A fitted model's guesses for possibly hypothetical materials (not simulated directly).

[ML-r2SCAN+rVV10] film of Ir(111) on fluorite-type NiSi₂(110) (remark: this method failed a lab check): contact angle = 60 degrees
[ML-HSE06 + spin-orbit coupling] Ge/MgSe on InP(001): estimated second layer's gap = 3.4 eV
[ML-r2SCAN+rVV10] BaSr2HgO4 in P2/m, at 300 K: four phonon percent of heat carrying phonons scattering = 9
[ML-DFT (r2SCAN)] Nb2O5 in Cmcm: electron density of states mass = 2.4 m_e
[ML-r2SCAN + spin-orbit coupling] half-Heusler LiMgAs: valence spin splitting = 0.0 meV
[ML-DFT (r2SCAN)] V₂Mn₄Ni₃C₃ in C2/c, No. 15: lowest plasma frequency = 1.3 eV
[ML-DFT (r2SCAN)] MgRu5Si4 in P4/mmm: log moment slope with log volume = 4.5
[ML-DFT (r2SCAN)] Sr2Au3Ge5 in R-3m: plasmonic quality −ε1/ε2 at 633 nm = 0.2
[ML-DFT (r2SCAN)] Sr2Al2RuCl8F7 in C2/m: hole density of states mass = 5 m_e
[ML-r2SCAN+rVV10] NaPaSb₂ in R3̄m, No. 166: distance to the next conduction band = 0.1 eV
[ML-r2SCAN+rVV10 and r2SCAN] Ca4P2O in I4/mmm: mean longitudinal polar phonon = 38 meV
[ML-DFT (r2SCAN)] Ti₇Al₁₃ in P4/mmm, No. 123: cohesive energy = 4.4 eV/atom